{"compound": "amorphous Ni90Fe10 oxynitride with 16% N", "method": "ML-r2SCAN+rVV10", "remark": "a learned potential made the glass", "Young's modulus [GPa]": 106}
{"compound": "amorphous Se53Sn47 oxide", "method": "ML-r2SCAN+rVV10", "remark": "a learned potential made the glass", "Young's modulus [GPa]": 58}
{"compound": "Te-S-Nb-Sb glass (21 at.% S, 19 at.% Nb and 15 at.% Sb, balance Te)", "method": "ML-r2SCAN+rVV10", "remark": "a learned potential made the glass", "Young's modulus [GPa]": 27}
{"compound": "amorphous Ti37Zr27Ta25Si11", "method": "ML-r2SCAN", "remark": "a learned potential made the glass; the modulus is about 15% above a fully relaxed glass's", "Young's modulus [GPa]": 103}